Machine-learning estimates, not calculations

We ran ML-estimated r²SCAN+rVV10 on P21/m HfS3(001) on Pmmm KAuO2(001) and found that its work of separation is 0.3 J/m².